Approximate values from a learned model for known or invented materials.

| crystal | space group | system | method | remark | result |
|---|---|---|---|---|---|
| Se40Sb27Te19As14 glass | - | - | ML-r2SCAN meta-GGA | a learned potential made the glass | static k value 27.6 |
| monoclinic sodium pertechnetate | P2_1/c | - | ML-r2SCAN meta-GGA | - | conduction-band effective mass 9.2 mₑ |
| Sc2SiO5 | P21/c | - | ML-r2SCAN meta-GGA | - | average linear thermal expansivity at room temperature 6.0 ppm/K |
| triclinic Ag2 Al1 S4 Sb1 | P1 | (001) facet | ML-r2SCAN meta-GGA | - | ionization potential (IP) 5.61 eV |
| AlCo/amorphous silica interface | - | - | ML-r2SCAN meta-GGA | a learned potential made the glass; this method failed a lab check | effective gate work function φm,eff 4.04 eV |
| GaAsSb (31.25% Sb)/AlAsSb (6.25% Sb) interface, pseudomorphic on GaAs0.875Sb0.125(001) | - | - | ML-HSE06+SOC | this method failed a lab check | conduction band lineup (AlAs0.9375Sb0.0625 measured from GaAs0.6875Sb0.3125) 0.09 eV |
| Zr4CoNiBi2 | Pm | - | ML-r2SCAN meta-GGA | - | formation energy per atom -0.38 eV atom⁻¹ |
| 1L zirconium triselenide in contact with antimony (01-12) | - | - | ML-r2SCAN+rVV10 | - | unrelaxed work of separation W_sep 0.47 J/m^2 |
| tetragonal Ga1 Ir1 Zn2 | I4/mmm | - | ML-r2SCAN meta-GGA | - | formation energy per atom -0.27 eV atom⁻¹ |
| scandium trialuminide (111)/La-terminated lanthanum oxyorthosilicate (010) | - | - | ML-r2SCAN+rVV10 | this method failed a lab check | separation work 1.02 J/m^2 |
| 1L α-In2Se3 (octahedral indium down) in contact with bismuth (01-12) | - | - | ML-r2SCAN+rVV10 with HSE06 band edges | this method failed a lab check | n-type Schottky barrier height -0.43 eV |
| Te47Se27Sb26 glass | - | - | ML-r2SCAN+rVV10 | a learned potential made the glass | formation energy -0.02 eV atom⁻¹ |
| tetragonal Ge35 Ni1 Si4 | I-4 | (301) facet | ML-r2SCAN meta-GGA | - | electron work function 4.79 eV |
| amorphous Zn0.7Zr0.3O0.79N0.34 gate dielectric on 4H-SiC | - | - | ML-r2SCAN with hybrid band edges | a learned potential made the glass; this method failed a lab check | conduction band lineup (Zn0.7Zr0.3O0.79N0.34 measured from 4H-SiC) -1.06 eV |
| rhombohedral Gd6 La6 Mn1 O24 Pt1 | R-3 | - | ML-r2SCAN meta-GGA | without LO-TO splitting | highest optical phonon frequency at Γ 651 1/cm |
| RbZnAgTe2 | Cmme | - | ML-HSE06 hybrid DFT | - | estimated electronic band gap 2.18 eV |
| orthorhombic ordered Ti3Al6.125In0.875 | Pbam | - | ML-r2SCAN meta-GGA | - | formation energy per atom -0.38 eV atom⁻¹ |
| Sn | I41/amd | dilute Bi solute | ML-r2SCAN meta-GGA | - | solution energy relative to the elemental solute 0.23 eV |
| gittinsite (CaZrSi2O7) | - | Ca–Zr exchange defect, charge: 0 | ML-r2SCAN meta-GGA | - | total energy change on exchanging the positions of two nearby atoms 1.71 eV |
| monoclinic ordered Bi2Te0.5S2.5 | C2/m | (20-1) facet, from the bulk band edges | ML-r2SCAN+rVV10 | - | ionization potential (IP) 5.68 eV |
| rhombohedral O9 Ra3 Ru2 | R-3c | - | ML-r2SCAN meta-GGA | - | formation energy per atom -1.97 eV atom⁻¹ |
| cubic Ge4 Hf3 Ni4 Ti1 | P-43m | temperature: 300 | ML-r2SCAN meta-GGA | - | isotopically pure average lattice thermal conductivity at room temperature (r2SCAN, BTE) 15.5 W/(m K) |
| tetragonal Co1 K2 O2 | I4/mmm | - | ML-r2SCAN+U and HSE06 | - | electronic part of the relative permittivity (εel) 2.82 |
| orthorhombic Ag1 Au4 Br2 I3 | C222_1 | - | ML-HSEsol | - | static dielectric constant 6.00 |